Surrogate-model predictions

Substitutional zinc on the zirconium site neighboring a zirconium-site vacancy in monoclinic ZrO2 was studied in ML-predicted DFT-HSE06, where its association energy (positive if bound) for (Zn_Zr–V_Zr) (q = 0) formed from Zn_Zr (q = 0) + V_Zr (q = 0) equals 1.23 eV.
Within ML-DFT-HSE06, substitutional boron on the silicon site neighboring substitutional tellurium on the carbon site in 4H-SiC in P6_3mc, No. 186 is found to have an association energy (positive if bound) for (B_Si–Te_C) (q = -1) formed from B_Si (q = -1) + Te_C (q = 0) of 1.49 eV.
Within estimated DFT-HSE06, substitutional iron on the hafnium site neighboring the fluorine interstitial in baddeleyite-type HfO2 is found to have an association energy (positive if bound) for (Fe_Hf–F_i) (q = +1) formed from Fe_Hf (q = +1) + F_i (q = 0) of 0.45 eV.
Bismuth interstitial migration in rhombohedral AlLaO3 (singly positive) was studied in ML-predicted DFT-HSE06, where its migration barrier equals 1.1 eV.
Within estimated DFT-HSE06, substitutional aluminum on the zinc site neighboring the beryllium interstitial in B4 ZnO is found to have an association energy (positive if bound) for Fermi level at the conduction band minimum of -0.94 eV.
Substitutional calcium on the indium site neighboring an oxygen-site vacancy in bixbyite In2O3 in Ia-3, No. 206 was studied in ML-estimated DFT-HSE06, where its association energy (positive if bound) for (Ca_In–V_O) (q = +2) formed from Ca_In (q = 0) + V_O (q = +2) equals 0.47 eV.
Substitutional gallium on the indium site neighboring substitutional tantalum on the indium site in zinc-blende InP was studied in ML-estimated DFT-HSE06, where its association energy (positive if bound) for (Ga_In–Ta_In) (q = 0) formed from Ga_In (q = 0) + Ta_In (q = 0) equals 0 eV.
Within surrogate DFT-HSE06, substitutional tellurium neighboring the copper interstitial in Si-I is found to have an association energy (positive if bound) for Fermi level in the middle of the gap of -0.02 eV.